1. Zn(0001) deposited on HfO2(001) (baddeleyite structure): ML-r2SCAN+rVV10 (remark: this method failed a lab check) work of separation 0.6 J/m²
2. In2MgO10Sc3Ta (space group P21/c, monoclinic): ML-DFT (r2SCAN) hole mass 5 m_e
3. Hf12Si9Sn2Ge4 (space group P31m): ML-DFT (r2SCAN) mean linear thermal expansion at 300 K 9 ppm/K
4. Ti(0001)/Sr3V2O8(0001) interface: ML-r2SCAN+rVV10 (remark: this method failed a lab check) work of separation 1.7 J/m²
5. Ca2HfN4Zr (space group P21, monoclinic): ML-DFT (r2SCAN) mean electron effective mass 0.4 electron masses
6. Ni6PtSe2 (space group P-3m1, trigonal): ML-DFT (r2SCAN) plasma frequency 3.2 eV
7. Ca21Cl4Ge7I14In (space group P41, tetragonal): ML-hybrid DFT (HSE06) predicted band gap 0.2 eV
8. Ni2Se3SiTeZn (space group Cm, monoclinic): ML-DFT (r2SCAN) static dielectric constant 14
9. LaNiSb (space group P63/mmc, hexagonal): ML-r2SCAN+rVV10 plasma frequency 2.0 eV
10. BaF12Ge4Sr (space group C2/c, monoclinic): ML-DFT (r2SCAN) electronic permittivity 2.6
11. amorphous Ta52B39P9: ML-DFT (r2SCAN) (remark: a learned potential made the glass) formation energy -0.4 eV/atom
12. TiAl(101) on KTaO3(110) (cubic perovskite structure): ML-r2SCAN+rVV10 with HSE06 band edges electron barrier -0.5 eV
13. Ga3Rh4Sr3 (space group Pm-3m, cubic): ML-DFT (r2SCAN) (remark: without LO-TO splitting) highest zone-center phonon frequency 231 cm⁻¹
14. Ti2TaPtN (space group P4/mmm): ML-DFT (r2SCAN) plasma frequency 3.8 eV
15. double perovskite barium nickel tungstate(111) slab: an ML model of the study of adsorption in HSE06 (starting from r2SCAN's structures) adsorption energy of H by HSE06 -0.1 eV
16. Br6Fr4I6RbSc2Tl (space group P-1, triclinic): ML-r2SCAN+rVV10 hole mass 2.4 m_e
17. N5NbNiTi2 (space group P-6m2, hexagonal), neutral N-site vacancy, in the nitrogen-rich limit: ML-DFT (r2SCAN) formation energy -0.2 eV
18. AlAu16Ga15O48 (space group R-3, rhombohedral): ML-hybrid DFT (HSE06) predicted band gap 2.9 eV
19. Ru(0001) deposited on MgGa2O4(001) (spinel type): ML-r2SCAN+rVV10 with HSE06 band edges electron barrier 1.6 eV
20. GaBi4As3O15 (space group P21/c): ML-DFT (r2SCAN) mean electron effective mass 1.0 electron masses
21. AsMg2P3Si2 (space group C2, monoclinic), C on the As site, growth conditions giving the lowest defect formation energy: ML-r2SCAN with HSE06 band edges (remark: further charges may be stable) formation energy with Fermi level in mid gap 2.3 eV
22. Ag5S2Se3Te5Y5 (space group P21, monoclinic): ML-r2SCAN and r2SCAN+rVV10 electronic permittivity 9
23. GaNTi3(132) slab (space group Cmcm, orthorhombic): ML-DFT (r2SCAN) work function 3.8 eV
24. Fe2Ru3Ir7 (space group Fmmm), (110) surface: ML-DFT-PBEsol surface energy 2.9 J/m²
25. Sc5Sn6(150) slab (space group Cmmm, orthorhombic): ML-DFT (r2SCAN) work function 4.1 eV
26. RbHgF3(100)/ScTaO4(010): ML-r2SCAN+rVV10 with HSE06 band edges valence offset (film less substrate) 0.1 eV
27. CdInAsS2BrCl (space group Pnma): ML-DFT (r2SCAN) (remark: without LO-TO splitting) highest zone-center phonon frequency 371 cm⁻¹
28. Ra2S3Zn (space group Pnma, orthorhombic): ML-DFT (r2SCAN) mean lattice thermal conductivity with one isotope of each element at 300 K by the Boltzmann equation in r2SCAN 1.6 W/(m K)
29. Cu3KO2 (space group Ibam, orthorhombic): ML-DFT (r2SCAN) hole mass 1.2 m_e
30. As2CoO6Ti (space group R-3m, rhombohedral): ML-hybrid DFT (HSE06) predicted band gap 3.1 eV
31. BaGa4O7(31-1) slab (space group C2/c, monoclinic): ML-DFT (r2SCAN) surface energy 1.0 J/m²
32. Ni47Ge16P (space group I4/mmm), neutral P vacancy, P-rich: ML-DFT (r2SCAN) formation energy 2.6 eV